Estimates for ideal, clean interfaces

## cubic NdTe(100)/cubic PbTiO3(100)
ML-estimated r2SCAN+rVV10 results
remark: this method failed a lab check: work of separation
work of interfacial separation: 1.31 J m⁻²

## cubic Li(100)/cubic Ta(110)
ML-estimated r2SCAN+rVV10 results
work of interfacial separation: 1.97 J m⁻²

## tetragonal W2B(211)/trigonal Ag2F(10-10)
ML-estimated r2SCAN+rVV10 results
work of interfacial separation: 2.43 J m⁻²

## rhombohedral Sb2Te3(0001)/monoclinic AlNbO4(20-1)
ML-estimated r2SCAN+rVV10 results
work of interfacial separation: 0.22 J m⁻²

## Ni2Si(100) (Co2Si type) with a Pb(111) overlayer
ML-estimated r2SCAN+rVV10 results
remark: this method has passed no lab check, and failed one on pairs that react
work of separation (WoS): 1.85 J m⁻²

## monoclinic NbAs2(001)/cubic AgCl(110)
ML-estimated r2SCAN+rVV10 results
remark: this method failed a lab check: work of separation
work of interfacial separation: 1.47 J m⁻²

## WB(110) (α-MoB type) with a Cr(110) overlayer
ML-estimated r2SCAN+rVV10 results
remark: this method has passed no lab check, and failed one on pairs that react
work of separation (WoS): 3.92 J m⁻²

## tetragonal V3B2(201)/hexagonal Ta3AlC2(0001)
ML-estimated r2SCAN+rVV10 results
work of interfacial separation: 5.59 J m⁻²

## cubic AgI(110)/cubic GaN(100)
ML-estimated r2SCAN+rVV10 results
work of interfacial separation: 1.11 J m⁻²

## orthorhombic Cu2CdSiS4(010)/hexagonal Li3N(11-20)
ML-estimated r2SCAN+rVV10 results
work of interfacial separation: 1.57 J m⁻²

## tetragonal SrWO4(101)/cubic NaCl(100)
ML-estimated r2SCAN+rVV10 results
work of interfacial separation: 0.38 J m⁻²

## hexagonal La(0001)/orthorhombic WP2(010)
ML-estimated r2SCAN+rVV10 results
work of interfacial separation: 2.93 J m⁻²

## hexagonal NbN(10-10)/orthorhombic TiB(001)
ML-estimated r2SCAN+rVV10 results
work of interfacial separation: 3.09 J m⁻²

## P4/nmm InBi(001) on P-4m2 HgCdTe2(100) [zincblende (110)]
ML-estimated r2SCAN+rVV10 results
remark: this method failed a lab check: work of separation
work of interfacial separation: 0.28 J m⁻²

## cubic NiSi2(111)/hexagonal LaGa2(0001)
ML-estimated r2SCAN+rVV10 results
work of interfacial separation: 2.61 J m⁻²

## monoclinic Nb2Se3(10-1)/orthorhombic Nb5B6(010)
ML-estimated r2SCAN+rVV10 results
work of interfacial separation: 2.32 J m⁻²